Task: estimate the ML model of a learned potential result for glassy Ga0.15Ge0.09Se0.59S0.17.
Answer: density 3.93 g/cm³

Task: estimate the ML-DFT-r2SCAN result for Ti6AlSi in P-6m2.
Answer: plasma frequency 2.20 eV

Task: estimate the ML-r2SCAN+U result for a (111) slab of dimagnesium titanate in Fd-3m (from the bulk band edges).
Answer: ionization energy 5.00 eV

Task: estimate the ML-DFT-r2SCAN result for a film of Lu3Ag on a-HfO2 (remark: a learned potential made the glass; this method failed a lab check).
Answer: effective work function 3.30 eV

Q: What does ML-r2SCAN+rVV10 give for C9H15NO8 in P21?
A: The electron effective mass is 8.7 electron masses.

Q: What does ML-r2SCAN+rVV10 with HSE06 band edges give for tetragonal TiSb2(110) on rhombohedral BaSnF6(11-20) (remark: this method failed a lab check)?
A: The electron barrier is 0.90 eV.

Task: estimate the ML-r2SCAN+rVV10 result for glassy Al0.46Zn0.28In0.26O1.36 (remark: a learned potential made the glass).
Answer: formation energy -2.41 eV/atom

Q: What does ML-r2SCAN with hybrid band edges give for a-MgO0.73N0.18 on GaN (remark: a learned potential made the glass; this method failed a lab check)?
A: The electron barrier is 0.15 eV.